Rough figures, taken from calculations and perturbed at random

monoclinic zirconia (P2₁/c), Al_Zr–Si_Zr pair
functional: approximate DFT-HSE06
E(-1/0) - E_VBM: 0.53 eV

monoclinic hafnium oxide, Ti_Hf–Liᵢ pair
functional: approximate DFT-HSE06
E(-1/0) - E_VBM: 4.5 eV

α-quartz SiO2 (P3221), Al on Si's site next to C on Si's site
functional: approximate DFT-HSE06
E(0/+1) - E_VBM: -0.19 eV

wurtzite aluminum nitride (P6₃mc), O_N–V_N pair
functional: approximate DFT-HSE06
remark: O_N–v_N(+4) may not be converged
E(+2/+4) - E_VBM: -0.41 eV

c-silicon, B_Si–Ga_Si pair
functional: approximate DFT-HSE06
E(-1/0) - E_VBM: 0.16 eV

β-gallium oxide (C2/m), C_O–Zr_Ga pair
functional: approximate DFT-HSE06
E(-1/+1) - E_VBM: 3.4 eV

β-silicon nitride (P6₃/m), Al_Si–V_N pair
functional: approximate DFT-HSE06
E(-1/0) - E_VBM: 3.33 eV

hafnium silicate (I4₁/amd), P_Si–P_Si pair
functional: approximate DFT-HSE06
remark: some electrons of P_Si–P_Si(-4) may be the host's own; P_Si–P_Si(-4) may not be converged; some electrons of P_Si–P_Si(-6) may be the host's own; P_Si–P_Si(-6) may not be converged; the host may rearrange around P_Si–P_Si(-6)
E(-6/-4) - E_VBM: 7.31 eV

θ-alumina (C2/m), Ga_Al defect
functional: approximate DFT-HSE06
remark: at or just beyond a band edge in HSE06
E(-1/0) - E_VBM: 6.61 eV

HfZrO4 (Pc), Sr on Hf's site next to interstitial H, an ordered alloy
functional: approximate DFT-HSE06
remark: the host may rearrange around Sr_Hf–H_i(+2); the host may rearrange around Sr_Hf–H_i(+1)
E(+1/+2) - E_VBM: 1.13 eV